Machine-learning estimates, not calculations

Within ML-estimated r2SCAN+rVV10, Fd-3m ScNi2(110) on P6422 TaSi2(10-10) is found to have an interface separation energy of 4.9 J m-2.
Within ML-estimated r2SCAN+rVV10, orthorhombic Ni2Si(001) with a trigonal Sc2C(0001) overlayer is found to have an interface separation energy of 3.7 J m-2.
Within ML-estimated r2SCAN+rVV10, Pnnm PtGe2(010) on R-3m KHoS2(10-14) (remark: this method failed a lab check: work of separation) is found to have an interface separation energy of 0.8 J m-2.
Pm-3n V3Si(110) on I41/a ZrGeO4(001) was studied in ML-estimated r2SCAN+rVV10 (remark: this method failed a lab check: work of separation), where its interface separation energy equals 2.6 J m-2.
orthorhombic HfSi(210) with a cubic Ni(110) overlayer was studied in ML-estimated r2SCAN+rVV10, where its interface separation energy equals 4.1 J m-2.
Within ML-estimated r2SCAN+rVV10, SiC(110) [F-43m] with an orthorhombic BeO2H2(001) overlayer is found to have an interface separation energy of 2.9 J m-2.
trigonal Ti6O(10-10) with a cubic InTe(100) overlayer was studied in ML-estimated r2SCAN+rVV10, where its interface separation energy equals 2.3 J m-2.
P4/nmm ZrSiS(001) on Fm-3m Ni(100) was studied in ML-estimated r2SCAN+rVV10, where its interface separation energy equals 2.6 J m-2.